Machine-learning estimates, not calculations

formula; theory; remark; result
Mo₂B(211) grown on CaSe(100); ML-r2SCAN+rVV10; this method failed a lab check: work of separation; interface separation energy 1.43 J m-2
TaB₂(0001) grown on V₂AlC(0001); ML-r2SCAN+rVV10; -; interface separation energy 5.98 J m-2
KBr(100) grown on Y₂SiO₅(101̄); ML-r2SCAN+rVV10; -; interface separation energy 0.75 J m-2
MgB₄(100) grown on BaSiO₃(001); ML-r2SCAN+rVV10; -; interface separation energy 1.03 J m-2
P42/mnm Ti2N(110) on Pnma GeS(100); ML-r2SCAN+rVV10; this method failed a lab check: work of separation; interface separation energy 3.3 J m-2
YCuS₂(100) grown on BaO₂(001); ML-r2SCAN+rVV10; -; interface separation energy 0.61 J m-2
WC(101̄0) grown on YMg(100); ML-r2SCAN+rVV10; -; interface separation energy 3.87 J m-2
CuPd(110)/CaWO₄(112) interface; ML-r2SCAN+rVV10; this method failed a lab check: a work of adhesion's change between two substrates; work of interfacial separation per unit area 0.79 J m-2
BaNb₄O₆(100) grown on VB(010); ML-r2SCAN+rVV10; -; interface separation energy 6.19 J m-2
Bi₂O₂Te(101) grown on YOF(011̄2); ML-r2SCAN+rVV10; -; interface separation energy 0.5 J m-2
P-3m1 ThCu2P2(10-11) on P-3m1 BaMg2As2(0001); ML-r2SCAN+rVV10; -; interface separation energy 1.03 J m-2
Zn₂SnO₄(010) [spinel (110)] grown on cubic CdS(110); ML-r2SCAN+rVV10; -; interface separation energy 1.4 J m-2
Pb(111) on CaTiO3(001) (orthorhombic perovskite structure); ML-r2SCAN+rVV10; this method failed a lab check: a work of adhesion's change between two substrates; work of interfacial separation per unit area 0.41 J m-2
YH₂(110) grown on InTe(111); ML-r2SCAN+rVV10; -; interface separation energy 1.55 J m-2
Ag(110) grown on KPrO₂(0001); ML-r2SCAN+rVV10; this method failed a lab check: work of separation; interface separation energy 0.45 J m-2
Hf₃Si₂(110) grown on TiSi(001); ML-r2SCAN+rVV10; -; interface separation energy 3.73 J m-2
La(111)/Sr-terminated SrHfO₃(010) interface; ML-r2SCAN+rVV10; this method failed a lab check: a work of adhesion's change between two substrates; work of interfacial separation per unit area 1.26 J m-2
F-43m InP(110) on P21/m TiS3(001); ML-r2SCAN+rVV10; -; interface separation energy 0.27 J m-2
Ta₃B₂(110) grown on TiIr₃(110); ML-r2SCAN+rVV10; -; interface separation energy 5.68 J m-2
SrS(100) grown on CuScO₂(101̄0); ML-r2SCAN+rVV10; -; interface separation energy 0.49 J m-2
Ti₂N(110) grown on Pt(110); ML-r2SCAN+rVV10; -; interface separation energy 6.76 J m-2
Ga(010)/baddeleyite-type ZrO₂(1̄11) interface; ML-r2SCAN+rVV10; this method failed a lab check: a work of adhesion's change between two substrates; work of interfacial separation per unit area 0.88 J m-2
ZrSiSe(001) grown on MgTa₂O₆(101); ML-r2SCAN+rVV10; this method failed a lab check: work of separation; interface separation energy 0.34 J m-2
BaTe(100) grown on CaO(100); ML-r2SCAN+rVV10; -; interface separation energy 0.48 J m-2
NiB(111) grown on YH₂(110); ML-r2SCAN+rVV10; -; interface separation energy 2.22 J m-2
Pt(100) grown on K₂PtS₂(001); ML-r2SCAN+rVV10; this method failed a lab check: work of separation; interface separation energy 0.72 J m-2
WN(0001) grown on Ti₅Al₂C₃(0001); ML-r2SCAN+rVV10; -; interface separation energy 6.11 J m-2
Pbcn W2C(010) on C2/m TaSb2(001); ML-r2SCAN+rVV10; -; interface separation energy 4.55 J m-2
TiAlN₂(110) [rock salt (100)] grown on Rh(111); ML-r2SCAN+rVV10; -; interface separation energy 3.14 J m-2
TaAs(001) grown on Pd₄S(001); ML-r2SCAN+rVV10; -; interface separation energy 4.41 J m-2
FeSn(0001) grown on LaMg₂(111); ML-r2SCAN+rVV10; -; interface separation energy 2.44 J m-2
NiSb(0001) grown on Ir(110); ML-r2SCAN+rVV10; -; interface separation energy 4.43 J m-2